Crystal	Space group	Functional	Minimum unscreened plasma energy over polarizations [eV]
Sc₄AuSnTe	Cmcm	ML-DFT-r2SCAN	1.53
SrMgAg₄Sn₂	R-3m	ML-DFT-r2SCAN	3.50
CaLuSi₂	P2₁/m	ML-DFT-r2SCAN	1.85
Y4In2Ga5	P2/m	ML-DFT-r2SCAN	3.18
Zr₂Rh₅GaB₂	P4/mbm	ML-DFT-r2SCAN	1.69
HfOsSi	P-62m	ML-DFT-r2SCAN	2.06
VPt₁₂Zn₃	P4/mmm	ML-DFT-r2SCAN	3.19
Sc₂AsN	P6₃/mmc	ML-DFT-r2SCAN	1.75
YbAuLa	P-62m	ML-DFT-r2SCAN	2.10
Zr₅H₈	I4/m	ML-DFT-r2SCAN	2.80
Sc4Ni7Ge6	Im-3m	ML-DFT-r2SCAN	2.50
La₃Sb₂Se	C2/m	ML-r²SCAN+rVV10	3.22
Fe4AgSnPt2	P4/mmm	ML-DFT-r2SCAN	5.25
Ni3Ga5	C2/c	ML-DFT-r2SCAN	3.44
Mg₃In₄Pd₂PtAu₂	I-4m2	ML-DFT-r2SCAN	6.40
Mg₂Zn₈Pt₁₄Au₇	P-3m1	ML-DFT-r2SCAN	4.43
WPt	Pmc2₁	ML-DFT-r2SCAN	3.08
LaPt₂Ir₅	Immm	ML-DFT-r2SCAN	3.84
Fe₂Si₈Ni₄Pd₉W	I4/mmm	ML-DFT-r2SCAN	1.99
Pt₃Sn₄	R-3m	ML-DFT-r2SCAN	4.32
Y₂Cu₃	Cmce	ML-DFT-r2SCAN	2.83
SnZr4Ru5	P4/mmm	ML-DFT-r2SCAN	2.40
La₅Zn₄GaCu₆Ag	P-3m1	ML-DFT-r2SCAN	2.79
RuNi₂PtGa₄	R-3m	ML-DFT-r2SCAN	4.19
Ca2YAu2Zn2Si4	Immm	ML-DFT-r2SCAN	2.65
ScAg₄Zn₅	P4/mmm	ML-DFT-r2SCAN	5.58
In6Pd8Pt3Rh4	P4/mmm	ML-DFT-r2SCAN	3.52
ZrNb2W	Fm-3m	ML-DFT-r2SCAN	7.07
CaPt₂BiAs	P2₁/m	ML-DFT-r2SCAN	2.75
CrSbRh3W	P63/mmc	ML-DFT-r2SCAN	2.37
Mg₅Zn₅Pd₄Ru₆	P4/nmm	ML-DFT-r2SCAN	2.50
Pd₉Zn₃B	P-3m1	ML-DFT-r2SCAN	3.93